Estimates, from a fitted model

# ML-estimated band gap [eV]; ML-estimated Debye temperature Θ_D [kelvins]; ML-estimated heat conductivity [W/(m K)]; ML-estimated ΔH_f [eV/atom]; ML-estimated thermal expansion coefficient [10⁻⁶/K]
tetragonal Sr₁.₉₂Ca₀.₀₈TiSi₂O₈ [P4bm] | 4.78 464 2.03 -3.33 8.8
Na0.3Rb0.7AsSe2 | 1.86 157 0.69 -0.65 30.3
YRbSe₂ | 3.23 236 2.42 -2.00 16.3
BaCu₂Ge₀.₃₅Sn₀.₆₅Se₄ | 1.60 222 0.69 -0.84 12.6
Li5Al0.9In0.1Se4 | 3.53 297 2.18 -1.36 21.2
Cs2PO3H | 6.42 190 0.88 -2.06 29.1
KMnAuS₃ | 1.59 176 1.18 -0.75 23.1
Sr₂PdS₂O₈ | 2.63 325 2.24 -2.20 13.9
Sr₂PN₃ | 3.39 424 3.56 -1.22 10.6
praseodymium orthoniobate | 4.52 391 2.75 -3.39 9.3
IrSeO | 0.87 296 8.4 -0.61 7.5
CsSn₀.₉Ge₀.₁Br₃ | 1.81 137 0.472 -1.35 28.2
KY₀.₆Bi₀.₄Te₂O₆ | 3.27 255 0.99 -1.78 18.2
Zn₀.₀₇Mn₀.₉₃Ga₂Se₄ | 2.54 238 2.72 -0.79 8.6
Pr5As2O10Cl | 3.64 327 1.51 -3.07 13.3
Y₂Ni₀.₉₄Zn₀.₀₆MnO₆ | 1.70 487 2.89 -2.86 10.1
Cr₄InAg₅Se₉S | 0.64 187 0.409 -0.51 11.2
PrGa₂.₉Al₀.₁O₆ | 4.55 464 3.38 -2.69 7.7
YbInSe₃ | 1.33 181 1.05 -1.30 11.7
HgIr₂S₄ | 1.20 225 5.1 -0.42 6.4
Rb₂MgGe₃Se₈ | 2.15 173 0.68 -0.80 19.9
InAs₀.₅₈P₀.₄₂ | 0.78 262 15.4 -0.33 5.0
Zr₂N₂Se | 2.52 455 9.9 -1.88 7.9
In0.32Ho0.68VO4 | 3.22 404 4.21 -2.85 5.0
PdS₀.₉₅O₀.₀₅ | 0.98 275 7.3 -0.39 7.4
NaCr₂Mo₃O₁₂ | 2.26 403 2.44 -2.13 11.6
PdP₀.₂As₁.₈ | 0.58 327 5.1 -0.35 10.3
Zn₀.₃Cd₀.₇Te | 1.70 176 2.57 -0.52 6.5
Zn0.982Ta0.018O | 3.31 422 25.1 -1.84 4.4
K4Ti5O12 | 3.50 473 3.09 -3.01 13.1
Ag0.08Hg0.92O | 1.95 150 1.64 -0.47 14.8
Lu2MgTeO6 | 4.13 362 1.86 -2.90 10.8